Estimates, from a fitted model

Columns: ML-estimated ε_∞; ML-estimated Young's modulus [GPa]; ML-estimated thermal conductivity λ [W/(m K)]
Lu2Zn3F12: 2.17 85 2.39
LaP5O14: 2.61 70 2.91
Sr2FeSi2O7: 2.77 106 2.07
TeCl6: 3.46 11.7 1.12
CeBaGaO4: 3.74 130 2.15
orthorhombic KBaGaSe3 (Pnma, no. 62): 4.63 34.4 0.93
Sn3.7Si0.3P2.65: 18.8 72 8.0
Sc0.88In0.12N: 8.4 356 7.9